Rough figures, taken from calculations and perturbed at random

Q: What does approximate HSE06 give for carbon at an oxygen site next to carbon in place of one oxygen atom in monoclinic HfO2 (remark: C_O–C_O(+8) may not be converged; C_O–C_O(+6) may not be converged; the host may rearrange around C_O–C_O(+8); a level of C_O–C_O may be missing)?
A: The energy of the +8/+6 transition above the valence band top is 0.2 eV.

Q: What does approximate HSE06 give for a V_O vacancy beside a V_Ga vacancy in InGaZnO4 in P2/m (an ordered alloy)?
A: The transition level above valence band (0/-1) is 0.93 eV.

Q: What does approximate HSE06 give for Ca vacancy in fluorite CaF2 (remark: the host may rearrange around v_Ca(0))?
A: The 0/-1 charge-state transition energy above the VBM is 1.42 eV.

Task: estimate the approximate HSE06 result for Li on Ga's site next to Mn on Ga's site in wurtzite GaN.
Answer: ε(-2/-3) above the valence band maximum 3.5 eV

Task: estimate the approximate HSE06 result for Sb on Si's site next to a vacancy of Si in SiGe, ordered as zinc blende (the real alloy is random) (remark: Sb_Si–v_Si(+1) can rearrange into a lower defect; Sb_Si–v_Si(0) can rearrange into a lower defect; Sb_Si–v_Si can rearrange into a lower defect).
Answer: transition level above valence band (+1/0) 0.42 eV

Task: estimate the approximate HSE06 result for interstitial N in the first coordination shell of Y occupying one Al site in wurtzite AlN in P63mc.
Answer: location of ε(+1/0) above the valence band edge 1.28 eV

Task: estimate the approximate HSE06 result for Al on Si's site next to Ti on Si's site in β-Si3N4.
Answer: thermodynamic charge transition level (0/-1) from the valence band 0.53 eV

Task: estimate the approximate HSE06 result for the nearest-neighbour configuration of N occupying one O site and one N atom in place of a host O atom in orthorhombic Si2N2O.
Answer: E(0/-2) − E_VBM 2.79 eV

Q: What does approximate HSE06 give for Au on Si's site next to Bi on Si's site in silicon?
A: The E(+1/0) − E_VBM is 0.02 eV.

Task: estimate the approximate HSE06 result for a complex of arsenic in place of one gallium atom and zinc substituting for gallium in zinc-blende GaAs.
Answer: transition level above valence band (+1/0) 0.94 eV

Task: estimate the approximate HSE06 result for a nearest-neighbor pair of a V_Sr vacancy and Nb substituting for Ti in tetragonal SrTiO3 (remark: sensitive to the host's soft mode; the perfect host can distort, which the reference lacks; the host may rearrange around Nb_Ti–v_Sr(+2); a lower state of Nb_Ti–v_Sr(+2) may be missing).
Answer: transition level above valence band (+2/-1) 1.21 eV

Q: What does approximate HSE06 give for a vacant O site beside Ca at a La site in rhombohedral LaAlO3?
A: The transition level above valence band (+2/+1) is 0.05 eV.

Q: What does approximate HSE06 give for a vacancy of Hf next to a vacancy of O in hafnon, HfSiO4?
A: The 0/-2 ionization level above the VBM is 1.69 eV.

Q: What does approximate HSE06 give for a nearest-neighbor pair of Sr on the Zr site and Ca on the Zr site in monoclinic ZrO2 in P21/c (remark: the host may rearrange around Ca_Zr–Sr_Zr(0); the host may rearrange around Ca_Zr–Sr_Zr(-2))?
A: The thermodynamic charge transition level (0/-2) from the valence band is 1.6 eV.

Q: What does approximate HSE06 give for Be on Ga's site next to Ti on Ga's site in beta-Ga2O3 in C2/m (remark: the host may rearrange around Be_Ga–Ti_Ga(+2))?
A: The thermodynamic charge transition level (+2/+1) from the valence band is 0.61 eV.

Q: What does approximate HSE06 give for Ga substituting for Si paired with substitutional S on the O sublattice in α-quartz SiO2 (remark: Ga_Si–S_O(+3) has rearranged away from the named sites; Ga_Si–S_O(+3) may not be converged)?
A: The thermodynamic charge transition level (+3/+2) from the valence band is 0.74 eV.

Task: estimate the approximate HSE06 result for a nearest-neighbor pair of a V_Al vacancy and fluorine at an oxygen site in alpha-Al2O3 in R-3c (remark: the host may rearrange around F_O–v_Al(+1)).
Answer: transition level above valence band (+1/0) 1.01 eV

Q: What does approximate HSE06 give for a complex of the W_Hf substitutional defect and a single Sr atom replacing Hf at nearest-neighbour separation in Hf0.5Zr0.5O2 in hafnia's polar orthorhombic form, with Hf and Zr in alternate (001) planes?
A: The transition level above valence band (0/-1) is 3.12 eV.

Task: estimate the approximate HSE06 result for interstitial H in bixbyite Sc2O3.
Answer: ε(+1/-1) above the valence band maximum 3.76 eV

Task: estimate the approximate HSE06 result for Ti on the In site paired with interstitial O in bixbyite In2O3.
Answer: location of ε(+2/+1) above the valence band edge 0.44 eV

Task: estimate the approximate HSE06 result for the nearest-neighbour pair of Si at a site normally held by In and S at a site normally held by P in zinc-blende InP.
Answer: transition level above valence band (+2/+1) 1.18 eV

Task: estimate the approximate HSE06 result for the N_Se-V_W pair in bulk 2H-WSe2.
Answer: ε(-2/-3) − E_V 1.19 eV

Task: estimate the approximate HSE06 result for a nearest-neighbor pair of an extra, interstitial O atom and F replacing an O atom in cubic Y2O3 (remark: the host may rearrange around F_O–O_i(+1); F_O–O_i(-1) has rearranged away from the named sites).
Answer: +1/-1 level, VBM-referenced 1.54 eV

Q: What does approximate HSE06 give for a vacancy of P next to interstitial H in zinc-blende GaP in F-43m (remark: v_P–H_i(-2) can rearrange into a lower defect; v_P–H_i can rearrange into a lower defect)?
A: The -1/-2 level, VBM-referenced is 2.07 eV.